Values estimated by a neural network for real and hypothetical materials:

tetragonal IrEr2Ge(113) surface (P4/mmm) was studied in ML-r2SCAN, where its meta-GGA (r2SCAN) adsorption energy for *H equals -0.82 eV.

hexagonal Cr2VN2(10-10) surface (P63/mmc) was studied in ML-r2SCAN, where its surface energy σ equals 2.27 J/m².

triclinic V5ZrNa2S8 (P-1) was studied in ML-r2SCAN, where its shear modulus equals 46.0 GPa.

orthorhombic MnCaOSe (Pca21) was studied in ML-r2SCAN, where its effective mass of holes equals 4.1 m₀.